Estimates, from a fitted model

Short answer: ML-estimated bandgap of Sr2Hg2As2O is 1.19 electron volts.

Short answer: ML-estimated bandgap of hexagonal Al0.01Cd0.99Se (P63mc) is 1.61 electron volts.